Surrogate-model predictions

Crystal	Space group	System	Functional	Remark	Transition level above valence band (+1/0) [eV]
α-quartz SiO2	P3221	complex of a V_O vacancy and a Na atom at an interstitial site	ML-predicted HSE06	shallow levels aren't counted	6.03